To the reader: each result here is what a machine-learned model estimates the named functional would give, not a calculation or measurement. Some random noise has been added.

Our surrogate HSE06 estimate of the defect-defect binding energy for the Ca-on-Si substitution as a nearest neighbour of a single Mn atom replacing Si in silicon (remark: all defects neutral) is 1.7 eV.
If you need the segregation energy (dopant energy at the best interface site minus that inside the semiconductor) for interstitial Ag at the junction of amorphous Ga2O3 and Si3Ge(001) (remark: an idealized interface; a learned potential made the glass), surrogate r2SCAN gives about -1.6 eV.
The value we adopt for the surrogate r2SCAN best-site segregation energy (interface minus semiconductor interior) of Zn at an interstitial site at the buried interface of Er2Pt-covered SiGe(110) (remark: an idealized interface) is about -2.2 eV.
The binding energy (neutral pair relative to its separate neutral parts, positive if bound) for MgO (Fm-3m) with one Br atom in place of a host O atom sitting right next to an interstitial Ti atom, according to surrogate HSE06, is 0.2 eV.
Method: surrogate HSE06; property: neutral-pair binding energy; structure: P occupying one Si site adjacent to an extra H atom between lattice sites in SiGe (F-43m); value: 0.7 eV.
Density functional theory with surrogate r2SCAN+rVV10 puts the relaxed interfacial work of separation for an overlayer of Ni(111) on Pt-ended PtCoO2(0001) (delafossite structure) with 6.3 atoms of Ti per square nanometre at the buried interface (remark: this method has passed no lab check, and failed one on pairs that react) at 3.9 J/m2.
The surrogate HSE06 result for the neutral-pair binding energy (positive when the pair is more stable than its separate neutral parts) of Zr at an interstitial site directly beside a single Co interstitial in germanium is 1.4 eV.
This section concerns substitutional O in the first coordination shell of an interstitial Mo atom in germanium (remark: all defects neutral), whose binding energy in surrogate HSE06 is 2.75 eV.
Modelling the Y-on-N substitution and a vacant O site on neighbouring sites in Si2N2O with surrogate HSE06, one finds that the binding energy (cost of moving the two defects far apart, all species neutral) is 2.9 eV.
[surrogate r2SCAN+rVV10] The relaxed work of separation (cost per unit area of detaching the film, with the impurity on the more favourable face) for a film of Cu(111) on rutile-type SnO2(101) with 12.3 Cl atoms per square nanometre at the interface (remark: this method failed a lab check: a work of adhesion's change between two substrates) is 0.8 J/m².
What does surrogate HSE06 give for the neutral-state binding energy of As substituting for Ge with one N atom in an interstitial position as its nearest neighbour in SiGe, ordered as zinc blende (the real alloy is random)? 0.89 eV.
Surrogate r2SCAN+rVV10 puts the film-substrate work of separation (including relaxation, with the impurity remaining on the surface where it is more stable) for Cu(001) bonded to wurtzite-type ZnO(10-10) with S at 7.0 atoms per nm² in between (remark: this method failed a lab check: a work of adhesion's change between two substrates) at about 0.6 J/m².
The surrogate r2SCAN result for the dopant segregation energy (best interface site relative to the semiconductor interior, negative if the interface is preferred) of a substitutional B atom placed at the Ni2In3-on-Si(001) interface (remark: an idealized interface) is -0.8 eV.
In the case of the Ir(111)-on-Sr-ended orthorhombic perovskite-type SrHfO3(010) interface carrying S impurities at 4.0e14 cm⁻² (remark: not checked against measurements), the film-substrate work of separation (including relaxation, with the impurity remaining on the surface where it is more stable) from surrogate r2SCAN is 0.24 J/m2.
In surrogate HSE06, the defect-pair binding energy associated with GaSb (F-43m) with the Zn interstitial sitting right next to B substituting for Ga (remark: all defects neutral) is 0.68 eV.
Density functional theory with surrogate HSE06 puts the neutral-pair binding energy for a pair of adjacent defects in SiGe, ordered as zinc blende (the real alloy is random) comprising interstitial Mn and the Hf-on-Ge substitution at 1.5 eV.
